Estimates for ideal, clean interfaces

ML-predicted r2SCAN+rVV10 gives a Co2B(101) [I4/mcm]/FeRh(100) [Pm-3m] junction an ideal work of separation of 4.81 J m-2. ML-predicted r2SCAN+rVV10 predicts that a Sr3GeO(100) [Pnma]/Cs2PbCl6(110) [Fm-3m] junction has an ideal work of separation of 1.78 J m-2. ML-predicted r2SCAN+rVV10 predicts that Im-3m K(111) on Pm-3n Nb3Te(111) has an ideal work of separation of 0.82 J m-2. ML-predicted r2SCAN+rVV10 predicts that an Ag(110) [Fm-3m]/Ru5Si3(100) [Pbam] junction has an ideal work of separation of 2.64 J m-2. ML-predicted r2SCAN+rVV10 predicts that a Pt(111) [Fm-3m]/BaMg2Bi2(10-11) [P-3m1] junction (remark: this method failed a lab check: work of separation) has an ideal work of separation of 1.87 J m-2. ML-predicted r2SCAN+rVV10 gives a Sn(101) [I41/amd]/Mg(10-10) [P63/mmc] junction an ideal work of separation of 1.32 J m-2. ML-predicted r2SCAN+rVV10 predicts that a Zr2Si(101) [I4/mcm]/Ta3B2(111) [P4/mbm] junction has an ideal work of separation of 4.27 J m-2. ML-predicted r2SCAN+rVV10 predicts that P21/c MoO2(100) on Im-3m V(110) has an ideal work of separation of 4.05 J m-2. ML-predicted r2SCAN+rVV10 gives a Ti5Si4(001) [P41212]/BeS(100) [F-43m] junction (remark: this method failed a lab check: work of separation) an ideal work of separation of 2.23 J m-2. ML-predicted r2SCAN+rVV10 gives a TbAs(100) [Fm-3m]/Ir(100) [Fm-3m] junction an ideal work of separation of 3.31 J m-2. ML-predicted r2SCAN+rVV10 predicts that a Pd3Sn(100) [Pm-3m]/Cu6Sn5(110) [C2/c] junction has an ideal work of separation of 3.18 J m-2. ML-predicted r2SCAN+rVV10 gives a TaN(10-11) [P-6m2]/Mg2SiO4(100) [Pnma] junction (remark: this method failed a lab check: work of separation) an ideal work of separation of 1.58 J m-2. ML-predicted r2SCAN+rVV10 gives a NbB(001) [Cmcm]/PdHg(101) [P4/mmm] junction an ideal work of separation of 2.97 J m-2. ML-predicted r2SCAN+rVV10 gives a Ca4As2O(001) [I4/mmm]/ScPtSb(110) [F-43m] junction an ideal work of separation of 1 J m-2. ML-predicted r2SCAN+rVV10 gives I4/mmm Sr4P2O(001) on I4/mmm Ba2ZrO4(001) an ideal work of separation of 0.71 J m-2. ML-predicted r2SCAN+rVV10 gives a Nb3Sn(111) [Pm-3n]/PrH2(111) [Fm-3m] junction an ideal work of separation of 2.16 J m-2. ML-predicted r2SCAN+rVV10 gives a Tm(0001) [P63/mmc]/Hf5Ge3(10-11) [P63/mcm] junction an ideal work of separation of 2.86 J m-2. ML-predicted r2SCAN+rVV10 gives a LaGa2(10-11) [P6/mmm]/Co2MnSi(111) [Fm-3m] junction an ideal work of separation of 3.2 J m-2. ML-predicted r2SCAN+rVV10 predicts that an AgGaS2(103) [I-42d]/AgAlS2(103) [I-42d] junction has an ideal work of separation of 1.36 J m-2. ML-predicted r2SCAN+rVV10 gives a Ta2C(0001) [P-3m1]/Zr5Al3C(10-10) [P63/mcm] junction an ideal work of separation of 4.35 J m-2. ML-predicted r2SCAN+rVV10 gives Cu(001) on LiYF4(101) (scheelite structure) (remark: this method failed a lab check: a work of adhesion's change between two substrates) an ideal work of separation of 0.48 J m-2. ML-predicted r2SCAN+rVV10 gives a MoSi2(101) [I4/mmm]/HfC(100) [Fm-3m] junction an ideal work of separation of 2.55 J m-2. ML-predicted r2SCAN+rVV10 predicts that a Cu(100) [Fm-3m]/InS(100) [Pnnm] junction (remark: this method failed a lab check: work of separation) has an ideal work of separation of 1.24 J m-2. ML-predicted r2SCAN+rVV10 predicts that a Ge(100) [Fd-3m]/CsPbBr3(100) [Pm-3m] junction has an ideal work of separation of 0.48 J m-2. ML-predicted r2SCAN+rVV10 gives a Be(0001) [P63/mmc]/SrSnO3(001) [Pnma] junction (remark: this method failed a lab check: work of separation) an ideal work of separation of 2.49 J m-2. ML-predicted r2SCAN+rVV10 gives a LaMg3(110) [Fm-3m]/TiO2(101) [P42/mnm] junction (remark: this method failed a lab check: work of separation) an ideal work of separation of 2.09 J m-2. ML-predicted r2SCAN+rVV10 predicts that Pbcn Mo2C(111) on R-3c Ga2O3(01-12) (remark: this method failed a lab check: work of separation) has an ideal work of separation of 2.23 J m-2. ML-predicted r2SCAN+rVV10 gives a VTc(100) [Pm-3m]/ErMg(110) [Pm-3m] junction an ideal work of separation of 3.56 J m-2. ML-predicted r2SCAN+rVV10 gives Fm-3m Cu(110) on Pcca BiGaO3(001) (remark: this method failed a lab check: work of separation) an ideal work of separation of 1.14 J m-2. ML-predicted r2SCAN+rVV10 gives a VRh3(100) [Pm-3m]/CoSi2(111) [Fm-3m] junction an ideal work of separation of 4.43 J m-2. ML-predicted r2SCAN+rVV10 predicts that an Ag2O3(010) [Fdd2]/CaGe2O5(10-1) [P-1] junction has an ideal work of separation of 2.09 J m-2. ML-predicted r2SCAN+rVV10 gives Au(001) on an YB6(111) (calcium hexaboride structure) substrate (remark: this method has passed no lab check, and failed one on pairs that react) an ideal work of separation of 1.97 J m-2.